Estimated by a model fitted to DFT

Crystal & Functional & Work of interfacial separation [J/m^2] \\
\hline
film of Fd3̄m YIr₂(111) on Pm3̄n Cr₃Si(100) & surrogate r2SCAN+rVV10 & 4.25 \\